a-Lu–Zr–B–O–N (35.68 at.% Lu, 8.03 at.% Zr, 0.89 at.% B, 24.38 at.% O and 31.02 at.% N); ML-r2SCAN+rVV10 (remark: a learned potential made the glass); energy of formation ΔE$_{f}$ -2.50 eV per atom
tetragonal Hg$_{2}$Ra$_{9}$Se$_{9}$ [#139]; ML-r2SCAN meta-GGA; ε$_{∞}$ (r2SCAN) 5.30
(P,Nb)O$_{x}$-inserted amorphous SiO$_{2}$/HfO$_{2}$ (inserted cations: 75% P, 25% Nb); ML-r2SCAN meta-GGA (remark: a learned potential made the glass; this method failed a lab check; the HfO2 is largely crystalline); V$_{th}$ shift -0.473 V
trigonal ZrSc$_{2}$N$_{3}$(10-12) surface [#164]; ML-r2SCAN+rVV10; surface energy 1.69 J/m²
Er$_{5}$Si$_{3}$–Si(111) interface, with Se segregated at the interface; ML-r2SCAN meta-GGA; γ$_{int}$ -0.22 J/m²
Pd4PtAg3 [C2/m]; ML-r2SCAN meta-GGA; bare plasma frequency ω$_{pl}$ 4.70 eV
CuPd(110)/Ga-terminated Ti$_{2}$GaC(0001) (211 MAX structure) interface; ML-r2SCAN+rVV10 (remark: this method failed a lab check); separation work 3.59 J/m²
RbMg3Sb2P [C2]; ML-r2SCAN+rVV10; estimated energy gap 0.96 eV
tetragonal Bi$_{8}$Sn$_{2}$Nd$_{3}$Ca [#123]; ML-r2SCAN meta-GGA (remark: 4f levels left out); estimated energy gap 0.00 eV
interface of KTa$_{0.25}$Nb$_{0.75}$O$_{3}$ with KTa$_{0.75}$Nb$_{0.25}$O$_{3}$ on KTaO$_{3}$(001); an ML model of a dielectric-dependent hybrid + spin-orbit coupling (remark: this method failed a lab check); VBO (KTa$_{0.25}$Nb$_{0.75}$O$_{3}$ relative to KTa$_{0.75}$Nb$_{0.25}$O$_{3}$) 0.11 eV
monoclinic Zr$_{5}$CTe$_{3}$(40-1) surface [#12]; ML-r2SCAN meta-GGA; E$_{ads}$(H) from r2SCAN -0.97 eV
tetragonal Ga$_{5}$Re [#140], interchange of one Ga atom and one Re atom, charge: 0; ML-r2SCAN meta-GGA; swap energy ΔE$_{swap}$ for two nearby atoms 2.32 eV
BaPtO3 [P63/mmc, #194], one barium and one platinum atom with their lattice sites swapped, charge: 0; ML-r2SCAN meta-GGA; swap energy ΔE$_{swap}$ for two nearby atoms 7.44 eV
Sn3GeH15C18I7 [Cmmm]; ML-r2SCAN+rVV10; formation enthalpy -0.18 eV per atom
(Al,Cs)O$_{x}$-inserted amorphous SiO$_{2}$/HfO$_{2}$ (inserted cations: 75% Al, 25% Cs); ML-r2SCAN meta-GGA (remark: a learned potential made the glass; this method failed a lab check; the HfO2 is largely crystalline); V$_{th}$ shift -0.529 V
bcc tantalum, single zirconium impurity atom; ML-r2SCAN meta-GGA; dissolution energy from the elemental solute 0.67 eV
C7H8CuN4S2 [P-1]; ML-r2SCAN+rVV10; formation enthalpy 0.01 eV per atom
rhombohedral Ti$_{3}$ZrBa$_{6}$O$_{14}$ [#166]; ML-r2SCANh (remark: without LO-TO splitting); top zone-centre optical mode 809 cm⁻¹
a-SnTeSe (atomic ratio Sn:Te:Se = 39:56:5); ML-r2SCAN+rVV10 (remark: a learned potential made the glass); density ρ 5.91 g/cm³
monoclinic RbTe$_{4}$As$_{2}$H$_{3}$O$_{16}$ [#12]; ML-HSE06 hybrid DFT; ion-clamped dielectric constant 3.43
La(001)/SrO-terminated SrTiO$_{3}$(001) (cubic perovskite structure) interface; ML-r2SCAN+rVV10 (remark: this method failed a lab check); separation work 1.46 J/m²
ScMoB4 [Pbam]; ML-HSE06 hybrid DFT; ion-clamped dielectric constant 26.4
monoclinic ordered P$_{2}$Se$_{2.5}$S$_{0.5}$ [#14]; ML-r2SCAN+rVV10; estimated energy gap 1.72 eV
triclinic BaSrTe$_{2}$O$_{8}$ [#2]; ML-HSE06 hybrid DFT; estimated energy gap 4.13 eV